Machine-learning estimates for possibly hypothetical materials (not calculations):

Compound; Symmetry; Case; Functional; IP [eV]
K3Bi2P3O12; C2/c, monoclinic; (010) face; ML-DFT-r2SCAN; 5.59
zinc osmium iodide (Zn2OsI6); R-3, rhombohedral; (0001) face; ML-DFT-r2SCAN; 5.23
ScTa(AsO4)2(SeO4); Cc, monoclinic; (110) face; ML-DFT-r2SCAN; 8.43
cesium rubidium titanium fluoride (CsRb2TiF7); P4/mbm, tetragonal; (110) face; ML-DFT-r2SCAN; 6.03
strontium protactinium oxide (Sr2Pa2O7); P2_1, monoclinic; (001) face; ML-DFT-r2SCAN; 4.97
SnH6O2Cl6; P321, trigonal; (10-10) face; ML-r2SCAN+rVV10; 7.92
thallium copper tungsten selenide (TlCuWSe4); I-4, tetragonal; (100) face; ML-DFT-r2SCAN; 5.47
thorium titanium oxide (ThTi7O16); P1, triclinic; (111) face; ML-DFT-r2SCAN; 7.34
titanium technetium oxide (TiTc2O6); Pbcn, orthorhombic; (310) face; ML-DFT-r2SCAN; 5.77
BaGeS3; P21/c; (011) surface; ML-r2SCAN+rVV10; 5.28
CdSnO2(OH)2; C2/m, monoclinic; (100) face; ML-DFT-r2SCAN; 6.13
indium aluminum sulfide (InAl3S4); P2_1/m, monoclinic; (201) face; ML-r2SCAN+rVV10; 5.73
Pb4Sn2ScSbO13; C2, monoclinic; (100) face; ML-DFT-r2SCAN; 5.76
La5Mo4O16; P1; (2-15) surface; ML-r2SCAN+U; 4.27
tantalum tungsten oxide (Ta2WO6); P4_2/mnm, tetragonal; (110) face; ML-r2SCAN+U; 4.77
lithium magnesium titanium oxide (Li2MgTiO4); Pc, monoclinic; (010) face; ML-DFT-r2SCAN; 6.21
Ra2La2MgZr3O12; R-3m; (11-26) surface; ML-DFT-r2SCAN; 4.91
ScSbAs12Se3S15; P-1, triclinic; (110) face; ML-r2SCAN+D4; 5.78
LiAlSeS; Pmm2, orthorhombic; (121) face; ML-r2SCAN+rVV10; 6.17
NaBaBiUO7; Ama2; (110) surface; ML-DFT-r2SCAN; 6.01
Cr4Bi3AsO20; I-4m2; (001) surface; ML-DFT-r2SCAN; 8.05
lead vanadium sulfide (Pb2V2S6); P2_1/c, monoclinic; (001) face; ML-DFT-r2SCAN; 5.09
BaAl2Te4; Cccm; (011) surface; ML-DFT-r2SCAN; 5.82
ScTa3Si12WN24; F-43m, cubic; (110) face; ML-r2SCAN+rVV10; 5.67